a (0 1 -1)-oriented ScSbSe2Te2 surface [P-1, no. 2] (from the bulk band edges) was studied in ML-r2SCAN+rVV10, where its E_vac − E_VBM equals 5.36 eV.
Hf3Sn2C2 [Cmcm, no. 63] was studied in ML-r²SCAN, where its shear modulus G equals 69 GPa.
non-crystalline B0.4Al0.34Si0.26O0.92N0.47 was studied in ML-r2SCAN+rVV10 (remark: a learned potential made the glass), where its elastic modulus equals 115 GPa.
Li3GdP2 [P-1, no. 2] was studied in ML-r²SCAN, where its electronic dielectric permittivity εel (r2SCAN meta-GGA) equals 9.2.
amorphous Sr43Mg38La19 oxynitride with 32% N was studied in an ML model of a learned potential, where its mass per unit volume equals 4.27 g cm⁻³.
CaMgCu4 [C2/m, no. 12] was studied in ML-r²SCAN, where its plasma frequency equals 5.87 eV.
Within ML-r²SCAN, Cs5K2Ag3I10 [C2/c, no. 15] is found to have a K0 of 10.9 GPa.
Within ML-HSE06 with spin–orbit coupling, the GaSb0.625As0.375/GaSb0.9375As0.0625 heterojunction, strained to GaAs (001) (remark: this method failed a lab check) is found to have a ΔEc (second layer relative to the first layer) of 0.00 eV.
HfAl3InSe4S3 [P6_3mc, no. 186] was studied in ML-r2SCAN and r2SCAN+rVV10, where its electronic contribution to the dielectric constant equals 6.15.
Pt and Ca on each other's sites in Ca3Pd3Pt [Cmcm] (charge: 0) was studied in ML-r²SCAN, where its ΔE for site exchange of a nearby atom pair equals 2.51 eV.
La2MgGaSe5 [Cmc2_1, no. 36] was studied in ML-r2SCAN+rVV10, where its formation energy per atom equals -1.72 eV atom⁻¹.
P63/mmc Ti2AlN(0001) on Fm-3m Rh(100), fit 2 was studied in ML-r2SCAN+rVV10 (remark: this method failed a lab check), where its work of interfacial separation equals 6.75 J/m².
Zr2Pt2AlSb [I-42d, no. 122] was studied in ML-r²SCAN, where its me* equals 0.91 m_0.
a (10-10)-oriented CaZn2F6 surface [P-31m, no. 162] (from the bulk band edges) was studied in ML-HSE06, where its E_vac − E_VBM equals 9.43 eV.
The (10-17) surface of Al6Zn7 [R-3m] was studied in ML-r²SCAN, where its specific surface energy equals 0.84 J/m².
P6222 NbGe2(0001) on Fd-3m Ge(100), fit 2 was studied in ML-r2SCAN+rVV10 (remark: this method failed a lab check), where its work of interfacial separation equals 2.04 J/m².
non-crystalline SiO2-Li2O (molar ratio 96.4:3.6) was studied in ML-r²SCAN (remark: a learned potential made the glass), where its εs equals 4.13.
Within ML-r2SCANh, Ru3BSe4 [I-42m] is found to have an estimated energy gap of 0.00 eV.
a (0 1 -1)-oriented BaCuP2O7 surface [P-1, no. 2] (from the bulk band edges) was studied in ML-r²SCAN, where its E_vac − E_VBM equals 6.40 eV.
Within an ML model of a dielectric-dependent hybrid with spin–orbit coupling, the AgNbO3/Na0.5K0.5SbO3 heterojunction, strained to Sr0.5Pb0.5Hf0.75Ge0.25O3 (001) (remark: this method failed a lab check) is found to have a ΔEv (first layer relative to the second layer) of 1.11 eV.
CaSb4Te7 [P-3m1, no. 164] was studied in ML-GW (G₀W₀@r2SCAN), where its estimated energy gap equals 0.69 eV.
Ba6N3H2I [P-3m1, no. 164] was studied in ML-r²SCAN, where its electronic dielectric permittivity εel (r2SCAN meta-GGA) equals 5.67.
Within ML-r2SCAN with HSE06 band edges, a Li substitutional on Sr in Ba2SrO3 [Immm, no. 71] (in the growth that favours it most) (remark: further charges may be stable) is found to have a formation energy with the Fermi level at midgap of 0.38 eV.
Within ML-r²SCAN, the (11-22) surface of Ce3Ni13B2 [P6/mmm] is found to have a specific surface energy of 1.96 J/m².